Values estimated by a neural network:

[ML-r2SCAN with HSE06 band edges] Ti3Sb on Si(001) (remark: this method failed a lab check): electron injection barrier = 0.29 eV
[ML-r2SCAN with HSE06 band edges] ReSi on ZnO(0001) (remark: this method failed a lab check): electron injection barrier = -0.76 eV
[ML-r2SCAN with HSE06 band edges] Zr3In/diamond(100) interface (remark: this method failed a lab check): electron injection barrier = 3.89 eV
[ML-r2SCAN with HSE06 band edges] Ni3B on Si(111), with segregated La (remark: this method failed a lab check): electron injection barrier = 0.42 eV
[ML-r2SCAN with HSE06 band edges] ErAu/silicon(100) interface, with Pt segregation (remark: this method failed a lab check; 4f levels left out): electron injection barrier = 0.23 eV
[ML-r2SCAN with HSE06 band edges] trinickel silicide/H-terminated diamond(111) interface (remark: this method failed a lab check): electron injection barrier = 4.77 eV
[ML-r2SCAN with HSE06 band edges] GdB6 on F-terminated diamond(001) (remark: this method failed a lab check; 4f levels left out): electron injection barrier = 0.66 eV
[ML-r2SCAN with HSE06 band edges] ReSi on InGaAs2(110) (remark: this method failed a lab check): electron injection barrier = -0.16 eV
[ML-r2SCAN with HSE06 band edges] erbium monosulfide/silicon(100) interface (remark: this method failed a lab check; 4f levels left out): electron injection barrier = 0.50 eV
[ML-r2SCAN with HSE06 band edges] TaB on Si(111) (remark: this method failed a lab check): electron injection barrier = 0.55 eV
[ML-r2SCAN with HSE06 band edges] TiZn3/cadmium sulfide (10-10) interface (remark: this method failed a lab check): electron injection barrier = 0.10 eV
[ML-r2SCAN with HSE06 band edges] ZrNi3/gallium nitride (0001) interface (remark: this method failed a lab check): electron injection barrier = 1.19 eV
[ML-r2SCAN with HSE06 band edges] V3Pd/3C-SiC(100) interface (remark: this method failed a lab check): electron injection barrier = 0.34 eV
[ML-r2SCAN with HSE06 band edges] Pd2Ge/germanium(100) interface (remark: this method failed a lab check): electron injection barrier = 0.65 eV
[ML-r2SCAN with HSE06 band edges] Sc2Pt/In2AsP(001) interface (remark: this method failed a lab check): electron injection barrier = -0.23 eV
[ML-r2SCAN with HSE06 band edges] VPd2/3C-SiC(110) interface (remark: this method failed a lab check): electron injection barrier = 0.59 eV
[ML-r2SCAN with HSE06 band edges] LaZn/zinc sulfide (001) interface (remark: this method failed a lab check): electron injection barrier = 0.70 eV
[ML-r2SCAN with HSE06 band edges] diruthenium phosphide/AlGaN2(0001) interface (remark: this method failed a lab check): electron injection barrier = 1.71 eV
[ML-r2SCAN with HSE06 band edges] tin/zinc oxide (000-1) interface (remark: this method failed a lab check): electron injection barrier = 0.15 eV
[ML-r2SCAN with HSE06 band edges] vanadium diboride/AlGaN2(000-1) interface (remark: this method failed a lab check): electron injection barrier = 1.65 eV
[ML-r2SCAN with HSE06 band edges] YAu on ZnO(000-1) (remark: this method failed a lab check): electron injection barrier = -0.09 eV
[ML-r2SCAN with HSE06 band edges] Hf2Pd/silicon(111) interface, with Pt segregation (remark: this method failed a lab check): electron injection barrier = 0.45 eV
[ML-r2SCAN with HSE06 band edges] yttrium monoselenide/zinc oxide (000-1) interface (remark: this method failed a lab check): electron injection barrier = 0.22 eV
[ML-r2SCAN with HSE06 band edges] HfNi2Si2/O-terminated diamond(100) interface (remark: this method failed a lab check): electron injection barrier = 2.98 eV
[ML-r2SCAN with HSE06 band edges] dicalcium nitride/gallium phosphide (110) interface (remark: this method failed a lab check): electron injection barrier = 1.14 eV
[ML-r2SCAN with HSE06 band edges] V2B3/AlGaN2(0001) interface (remark: this method failed a lab check): electron injection barrier = 1.98 eV
[ML-r2SCAN with HSE06 band edges] ScNi2Ga on InAlP2(110) (remark: this method failed a lab check): electron injection barrier = 0.82 eV
[ML-r2SCAN with HSE06 band edges] nickel disilicide/O-terminated diamond(100) interface (remark: this method failed a lab check): electron injection barrier = 3.10 eV
[ML-r2SCAN with HSE06 band edges] BeCo on H-terminated diamond(110) (remark: this method failed a lab check): electron injection barrier = 4.91 eV
[ML-r2SCAN with HSE06 band edges] MgLa/gallium arsenide (110) interface (remark: this method failed a lab check): electron injection barrier = 0.56 eV
[ML-r2SCAN with HSE06 band edges] vanadium digermanide/SiGe(110) interface (remark: this method failed a lab check): electron injection barrier = 0.72 eV
[ML-r2SCAN with HSE06 band edges] CoAl on AlN(0001) (remark: this method failed a lab check): electron injection barrier = 2.61 eV